All results below come from a machine-learned surrogate that estimates what the named method would give; none is a calculation or measurement. Some random noise has been added.

The table lists the surrogate HSE06 binding energy Eb (energy released on pairing) for neutral defects for Liᵢ-Zr_Ge in diamond-cubic germanium as 1.0 eV.
Surrogate HSE06 predicts the binding energy (positive if they attract) (between neutral defects) for P on Si's site next to interstitial Fe in diamond cubic Si (Fd-3m) to be about 0.8 eV.
Within surrogate HSE06, the binding energy of the complex (neutral defects, energy cost of separating the pair) for the (Ag_i–B_i) defect complex in fluorite ceric oxide comes to 0.9 eV.
With surrogate r²SCAN, the interfacial segregation energy (energy at the preferred interface site, taking the semiconductor interior as zero) for Ta at an interstitial site at the interface that Ge (111) forms with Zr2Si (remark: an idealized interface) is -3.2 eV.
As for HfO2 (210) (polar orthorhombic hafnia structure) covered first with C at 4.4 atoms per nm² and then with Pd (111) (remark: this method failed a lab check: a work of adhesion's change between two substrates), the separation energy per unit area (after relaxation, impurity kept on the side that minimizes the energy) with surrogate r²SCAN+rVV10 comes out at 1.10 J m⁻².
With surrogate r²SCAN, the minimum segregation energy (interface minus semiconductor interior, at the most favourable site) for As substituting for Ge located at the Ge (100)/Mo3Si boundary (remark: an idealized interface) is -1.1 eV.
Question: For an overlayer of La (111) on TaB (111) (CrB type) with 5.9e14 atoms/cm² of F at the buried interface (remark: not checked against measurements), what is the relaxed separation energy per unit area in surrogate r²SCAN? Answer: 2.4 J m⁻².
